This document contains no calculations or measurements, only machine-learned estimates of what each named method would give. Some random noise has been added.

For Mn on a host lattice site as a nearest neighbour of an interstitial Pd atom in Si (Fd-3m) (remark: all defects neutral), the defect-pair binding energy at the ML-HSE06 level of theory is 1.8 eV.
The ML-HSE06 data give the pair binding energy (energy of the isolated neutral defects minus that of the neutral pair) for the Sn_Ge substitutional defect in the first coordination shell of interstitial Ti in Ge (Fd-3m) as 0.3 eV.
Within the ML-HSE06 approximation, the binding energy (energy released when two neutral defects form a neutral pair) for the 1NN complex of the Cu_Ge substitutional defect with the Ag interstitial in SiGe (F-43m) takes the value 1.7 eV.
We consider one Zn atom in an interstitial position added to a vacancy whose nearest neighbours include two S in germanium (remark: all defects neutral), for which the ML-HSE06 binding energy of the added interstitial is 3.0 eV.
The entry for a single N3V defect in Si after capturing a single Mo interstitial (remark: all defects neutral) records the ML-HSE06 stepwise interstitial binding energy as about 1.57 eV.
Method: ML-HSE06; property: interstitial-to-cluster binding energy; structure: a single BV defect in germanium with interstitial Cu attached (remark: all defects neutral); value: about 3.7 eV.
For one P atom in place of a host Si atom and the Ba_Si substitutional defect side by side in Si (Fd-3m), the ML-HSE06 neutral complex binding energy is about 2.16 eV.
Checked the ML-HSE06 defect-pair binding energy for the Co-on-Si substitution directly beside a single Ag atom replacing Si in SiGe (F-43m) (remark: all defects neutral) and got about 0.4 eV.
Applied to the 1NN complex of the Nb_i defect with Al occupying one Ge site in germanium, ML-HSE06 gives the neutral binding energy (referenced to the two isolated neutral defects, positive if pairing is favoured) as about 1.1 eV.
For the Cu_i defect and W occupying one Ge site side by side in SiGe, ordered as zinc blende (the real alloy is random), the pair stabilization energy (energy saved by combining two neutral defects into a neutral complex) at the ML-HSE06 level of theory is 2.6 eV.
For reference, the ML-HSE06 neutral complex binding energy for a single C interstitial paired with a single Ru atom replacing Si at nearest-neighbour distance in SiGe, ordered as zinc blende (the real alloy is random) is 1.7 eV.
Using ML-HSE06, we find that the trap binding energy (last interstitial only, all species neutral, positive if trapped) for Ge (Fd-3m) containing Ta at an interstitial site attached to the vacancy-dopant cluster Zn4V is about 2.52 eV.
Result for SiGe, ordered as zinc blende (the real alloy is random) with one Mn atom in an interstitial position sitting right next to the Ru_Ge substitutional defect, ML-HSE06 level, neutral-state binding energy: about 1.7 eV.
The ML-HSE06 value of the pair stabilization energy (energy saved by combining two neutral defects into a neutral complex) for interstitial S immediately neighbouring substitutional Mn on the Ge site in SiGe (F-43m) is 1.3 eV.
The pair binding energy obtained with ML-HSE06 for Ga substituting for Si and Bi substituting for Si side by side in SiGe (remark: all defects neutral) is 1.6 eV.
If ML-HSE06 is used for Cr occupying one Ge site adjacent to one Zr atom in an interstitial position in germanium, the resulting binding energy (cost of moving the two defects far apart, all species neutral) is 2.29 eV.
